Properties predicted by machine learning for possibly hypothetical materials (not first-principles results):

| Formula | Space group | Case | Method | Remark | Result |
|---|---|---|---|---|---|
| La6AgIn | I4/mmm | - | ML-r²SCAN | - | K0 33.6 GPa |
| RbAgPaS3(20-23) surface | P63/mcm | from the bulk band edges | ML-r2SCAN+rVV10 | - | IP 3.94 eV |
| Mg5Sb2Al | Immm | - | ML-r²SCAN | - | K0 44.5 GPa |
| amorphous Al0.71Si0.29O1.32N0.22 | - | - | ML-r2SCAN+rVV10 | a learned potential made the glass | ΔE_form -2.83 eV per atom |
| FeAu3 | Pm-3m | - | ML-r²SCAN | - | orientation-averaged linear expansion coefficient α(300 K) 17.2 ppm/K |
| stack with a mixed oxide of lanthanum (75%) and lutetium (25%) between amorphous SiO2 and amorphous HfO2 | - | - | ML-r²SCAN | a learned potential made the glass; this method failed a lab check; the HfO2 is largely crystalline | ΔVth -0.544 V |
| C13H10O3S4 | P-1 | - | ML-r²SCAN | - | r2SCAN electronic dielectric constant 3.67 |
| Fe(110) on Sn-ended CaSnO3(010) (orthorhombic perovskite structure) | - | - | ML-r2SCAN+rVV10 with HSE06 band edges | - | Schottky barrier to the conduction band 1.05 eV |
| tetragonal PbTiO3(100) covered by MoP(10-10) | - | - | ML-r2SCAN+rVV10 with HSE06 band edges | this method failed a lab check | Schottky barrier to the conduction band 1.10 eV |
| Tl3Ce2BiS6 | C2/m | S self-interstitial, at the defect's most favorable μ limit | ML-r2SCAN with HSE06 band edges | further charges may be stable | formation energy for EF in the middle of the band gap 1.10 eV |
| Ir2Si on c-BN(110) | - | - | ML-r²SCAN | - | interfacial energy per unit area (γ_int) 3.54 J/m² |
| MgF2 | P3121 | temp. 300 K | ML-r²SCAN | - | κL (isotopically pure) 3.8 W/(m K) |
| bilayer Bi2FeSe4 | - | - | ML-r2SCAN+rVV10 | this method failed a lab check | separation energy per unit area 0.304 J/m² |
| MgAu2InSn2 | P-4m2 | - | ML-r²SCAN | - | K0 76 GPa |
| SeO | Pm-3m | - | ML-PBEsol + SOC | - | resistivity ρ at 300 K 23.4 micro-ohm cm |
| Sc2Si2Zn | I4/mmm | - | ML-r²SCAN | - | resistivity ρ at 300 K 27.8 micro-ohm cm |
| Ca2AgErTe4 | P2/m | - | ML-r2SCAN+rVV10 | - | hole effective mass mp* 0.46 m₀ |
| Pt5Se4(001)/Cs2SnCl6(111) stack | - | - | ML-r2SCAN+rVV10 | this method failed a lab check | work of separation per unit area 0.27 J/m² |
| SrAlSiN3(010) surface | Cc | from the bulk band edges | ML-HSE | - | IP 4.91 eV |
| K2Rb2TeH2 | R3 | - | ML-r2SCAN+rVV10 | - | average electron effective mass 0.45 m₀ |
| Au(001) deposited on Ta2O5(111) | - | - | ML-r2SCAN+rVV10 with HSE06 band edges | - | Schottky barrier to the conduction band 1.50 eV |
| CuInLaS4 | P-3m1 | - | ML-r2SCAN+rVV10 | - | ΔHf -1.10 eV per atom |
| Ga3O4 | C2/m | - | ML-B3LYP | without LO-TO splitting | maximum zone-center phonon frequency (no LO-TO splitting) 764 cm-1 |
| GeSb2Te4(0001)/RbO(011) stack | - | - | ML-r2SCAN+rVV10 with HSE06 band edges | - | valence band offset of the film with respect to the substrate 0.42 eV |